At the ML-r2SCAN+U and HSE06 level, AcMoB2O6 in R-3 shows a static dielectric constant of 12.
According to ML-HSEsol, HgPb2O2Br2 in C2/m has a static dielectric constant of 25.
At the ML-r2SCAN and r2SCAN+rVV10 level, Na3Cu3P2 in R-3m shows a static dielectric constant of 15.
At the ML-r2SCAN and r2SCAN+rVV10 level, HoTlS2 in R-3m shows a static dielectric constant of 22.
According to ML-r2SCAN and HSE06, Ba2CaY2Cu2PtO10 in C2/m has a static dielectric constant of 15.
According to ML-r2SCAN and r2SCAN+rVV10, Pd3Cd4V6Ca2O24 in P2_1/c has a static dielectric constant of 11.
According to ML-r2SCAN+U+rVV10 and HSE06, gillespite-type CrCaSi4O10 has a static dielectric constant of 5.9.
According to ML-r2SCAN and r2SCAN+rVV10, Tl5Sc4Pu2S2I13 in I4/mcm has a static dielectric constant of 15.
According to ML-r2SCAN, MoSc2O6 in P4_2/mnm has a static dielectric constant of 57.
At the ML-r2SCAN and r2SCAN+rVV10 level, Sn2Se3S in Pmn2_1 shows a static dielectric constant of 16.
At the ML-PBEsol+U level, GaInCu2Te4 in I-4 shows a static dielectric constant of 14.
According to ML-r2SCAN+U and HSE06, La2MnTiO6 in P21/c has a static dielectric constant of 36.
At the ML-r2SCAN level, GaAg2SbS4 in Pmn2_1 shows a static dielectric constant of 15.
According to ML-r2SCAN+U and HSE06, Ti13O22 in P-1 has a static dielectric constant of 31.
According to ML-HSE06, AlGaTbNdO6 in P-1 has a static dielectric constant of 19.
According to ML-r2SCAN and r2SCAN+rVV10, GeSiAs2 in Pnma has a static dielectric constant of 11.
According to ML-r2SCAN, Bi2Si2O7 in C2/m has a static dielectric constant of 19.
According to ML-r2SCAN+U and HSE06, In2AlFeO6 in R3 has a static dielectric constant of 14.
According to ML-r2SCAN, iridium(IV) fluoride in Fdd2 has a static dielectric constant of 4.9.
According to ML-r2SCAN, AlPb2TlSe4 in C2/m has a static dielectric constant of 40.
According to ML-r2SCAN, Na2Er2B2TeO10 in P21/c has a static dielectric constant of 9.
According to ML-HSEsol, B3AlP4 in P-43m has a static dielectric constant of 9.
According to ML-r2SCAN, CdHg2Cs2Se3S in C2/m has a static dielectric constant of 12.
At the ML-r2SCAN level, GdWLaO6 in P2_1 shows a static dielectric constant of 23.